- K6Si2Te17 (space group Pnma): ML-r2SCAN+rVV10, quasi-harmonic to first order mean linear thermal expansion at 300 K by r2SCAN 26.8 10⁻⁶/K
- CuZn2GaTe4 (space group I-4): ML-r2SCAN+rVV10, quasi-harmonic to first order mean linear thermal expansion at 300 K by r2SCAN 8.9 10⁻⁶/K
- CdHg2Bi3Br3O6 (space group Amm2): ML-r2SCAN, quasi-harmonic to first order mean linear thermal expansion at 300 K by r2SCAN 13.9 10⁻⁶/K
- LaHf2N3 (space group Immm): ML-r2SCAN, quasi-harmonic to first order mean linear thermal expansion at 300 K by r2SCAN 6.4 10⁻⁶/K